tetragonal Nb$_6$ZnAl (space group P4/mmm) / ML-r²SCAN / imaginary part of the interband dielectric function at 1 eV: 50.1